ML estimates for possibly hypothetical materials (not simulated directly)

Crystal	Symmetry	System	Theory	Remark	Result
orthorhombic Gd₂(SeO₃)₃	No. 62	-	ML-DFT-r2SCAN	without LO-TO splitting	top zone-centre optical mode 880 1/cm
In(101) in contact with SnO₂(101)	-	-	ML-r2SCAN+rVV10 with HSE06 band edges	-	Schottky barrier to the conduction band -0.29 eV
glassy Si₀.₅Al₀.₅OxNy (N/(N+O) = 0.61)	-	-	ML-r2SCAN+rVV10	a learned potential made the glass	E 199 GPa
orthorhombic Ta₂WMn	No. 51	-	ML-DFT-r2SCAN	-	ω_p 5.57 eV
tetragonal BaSr₄ZnSnS₇	No. 99	at 300 kelvin	ML-r2SCAN+rVV10	-	isotope-pure lattice thermal conductivity (LTC) 1.84 W/mK
SiGe (Ge fraction 0.4375)/In₀.₂₅Al₀.₇₅As₀.₄₃₇₅P₀.₅₆₂₅ heterojunction grown on GaAs(001)	-	-	ML-HSE06 with spin–orbit coupling	this method failed a lab check	VBO (Si₀.₅₆₂₅Ge₀.₄₃₇₅ relative to In₀.₂₅Al₀.₇₅As₀.₄₃₇₅P₀.₅₆₂₅) 0.80 eV
triclinic Mn₂ScSbO₆	No. 1	-	ML-r2SCAN+U	-	modulus of elasticity in shear 70 GPa
InAlP (In fraction 0.875)/In₀.₅Al₀.₅As₀.₅P₀.₅ heterojunction grown on GaAs(001)	-	-	ML-HSE06 with spin–orbit coupling	this method failed a lab check	CBO (In₀.₅Al₀.₅As₀.₅P₀.₅ relative to In₀.₈₇₅Al₀.₁₂₅P) 0.24 eV
glassy HfO₂-Y₂O₃-SiO₂ (24.2 mol% Y₂O₃ and 19.9 mol% SiO₂, balance HfO₂)	-	-	ML-r2SCAN+rVV10	a learned potential made the glass	mass density 6.78 g/cc
glassy Ga₀.₈₇Al₀.₁₃O₁.₅	-	-	ML-r2SCAN+rVV10	a learned potential made the glass	mass density 5.00 g/cc
Rb2TiF6	Fm-3m	(110) surface	ML-DFT-r2SCAN	-	IP 8.95 eV
cubic LiCo₄As₁₂	No. 204	-	ML-DFT-HSE06	-	predicted E_gap 0.00 eV
rhombohedral NiMn(AsO₄)₂	No. 146	-	ML-r2SCAN+U	-	hole eff. mass 9.4 m₀
rhombohedral Sr₁₀Sn₅Os₄Rh₆(112̄0) slab	No. 160	-	ML-DFT-r2SCAN	-	work function 2.57 eV
glassy Al₀.₅₆Bi₀.₄₄O₁.₅	-	-	ML-DFT-r2SCAN	a learned potential made the glass	low-frequency dielectric constant 15.9
KMgCrSe3	P21/m	-	ML-DFT-r2SCAN	-	effective mass of electrons 1.95 m₀